These calculated values have been blurred a little, so none is exact

bixbyite In2O3, N at a site normally held by O with an interstitial H atom as its nearest neighbour
functional: approximate HSE06
binding energy of the +3 complex: -0.81 eV

silicon, Al substituting for Si as a nearest neighbour of the Ge_Si substitutional defect
functional: approximate HSE06
binding energy with pair and constituents neutral: 0.06 eV

α-Al2O3, Mg_Al-Mg_Al pair
functional: approximate HSE06
energy released by the reaction Mg_Al(0) + Mg_Al(+1) → Mg_Al–Mg_Al(+1): 0.24 eV

wurtzite AlN, Be on Al's site next to C on N's site
functional: approximate HSE06
binding energy of the 0 complex: 1.53 eV

diamond-cubic Ge in Fd-3m, gallium atom occupying a germanium site paired with substitutional sulfur on the germanium sublattice
functional: approximate HSE06
binding energy (positive if they attract) (Ga_Ge(-1) + S_Ge(+1) → Ga_Ge–S_Ge(0)): 0.85 eV

MgO in Fm-3m, complex of one Al atom in place of a host Mg atom and a single Mg vacancy at nearest-neighbour separation
functional: approximate HSE06
binding energy at E_F = the valence band's top: -0.14 eV

monoclinic Ga2O3, Be at a Ga site next to a Sn atom occupying a Ga site
functional: approximate HSE06
binding energy with the Fermi level at the conduction band's bottom: 1.04 eV

monoclinic ZrO2 in P21/c, complex of a Si atom occupying a Zr site and a V_O vacancy
functional: approximate HSE06
binding energy associated with Si_Zr(-1) + v_O(0) → Si_Zr–v_O(-1): 0.66 eV